Predictions of a model fitted to DFT for materials that may not exist.

ML-r²SCAN run on Zr₃Sc₃Mn₂ZnGa₃ (P1) finished: modulus of elasticity in shear = 47.4 GPa